Compound & Functional & Remark & Estimated Tauc gap [eV] \\
\hline
amorphous Zr45Hf21La20Co14 oxide & ML-r2SCAN with HSE06's shift & a learned potential made the glass; this method failed a lab check & 4.62 \\
non-crystalline Al$_{0.72}$Y$_{0.11}$La$_{0.1}$Lu$_{0.07}$O$_{1.5}$ & ML-r2SCAN with HSE06's shift & a learned potential made the glass; this method failed a lab check & 6.05 \\